Output of a DFT surrogate for materials that may not exist:

Calculations on GaLa2SbTe6 (P1) with ML-r2SCAN+rVV10 yield a mean lattice thermal conductivity with one isotope of each element at 300 K by the Boltzmann equation in r2SCAN of 0.6 W/(m K). Calculations on CaMg2F6 (P4/mmm) with ML-DFT (r2SCAN) yield a mean lattice thermal conductivity with one isotope of each element at 300 K by the Boltzmann equation in r2SCAN of 9 W/(m K). With ML-DFT (r2SCAN), we obtain for AgThNTe (P4/nmm) (temperature: 300) a mean lattice thermal conductivity with one isotope of each element at 300 K by the Boltzmann equation in r2SCAN of 2.4 W/(m K). Calculations on NaI·H<sub>2</sub>O (Pmma, no. 51) (absolute temperature 300 K) with ML-DFT (r2SCAN) yield an isotopically pure lattice thermal conductivity of 1.2 W/(m K). Calculations on ZnAl<sub>3</sub>SnN<sub>5</sub> (I-4, no. 82) (absolute temperature 300 K) with ML-DFT (r2SCAN) yield an isotopically pure lattice thermal conductivity of 56 W/(m K). Calculations on KLiZnGeP<sub>4</sub> (I-4, no. 82) (temperature: 300) with ML-DFT (r2SCAN) yield a mean lattice thermal conductivity with one isotope of each element at 300 K by the Boltzmann equation in r2SCAN of 2.8 W/(m K). Calculations on Ca<sub>2</sub>Sb<sub>2</sub>O<sub>7</sub> (C2/m, no. 12) (absolute temperature 300 K) with ML-DFT (r2SCAN) yield an isotopically pure lattice thermal conductivity of 5 W/(m K). Calculations on BaAtBr (Pnma) (at 300 K) with ML-r2SCAN+rVV10 yield an isotopically pure lattice thermal conductivity of 0.7 W/(m K).